* Sr2ZnIn3Sn3 (Cmce), (101) surface: ML-r²SCAN work function 3.68 eV
* PdCu₂Te (I4/mmm), (001) slab: ML-r²SCAN work function 4.60 eV
* Ni₂B (Pnma), (011) slab: ML-r²SCAN work function 4.93 eV
* Fe₆H (P-4m2), (201) slab: ML-r²SCAN work function 4.34 eV
* Sm₂TiIr₅Rh₄Pb₄ (P4/nmm), (100) slab: ML-r²SCAN work function 4.09 eV
* ScPd₂Pt (I4/mmm), (116) slab: ML-r²SCAN work function 4.34 eV
* Sc4CuS2 (Cmcm), (011) surface: ML-r²SCAN+rVV10 work function 3.22 eV
* Sc₂NiSi (P31m), (10-10) slab: ML-r²SCAN work function 3.14 eV
* F₂MgNi₂ (I-4), (132) slab: ML-r²SCAN work function 3.97 eV
* Fe₄BiSb₁₂ (I4/mmm), (001) slab: ML-r²SCAN work function 4.44 eV
* NbAgSn (P4/nmm), (101) slab: ML-r²SCAN work function 4.37 eV
* Ti2CoSn (P4/mmm), (100) surface: ML-r²SCAN work function 3.96 eV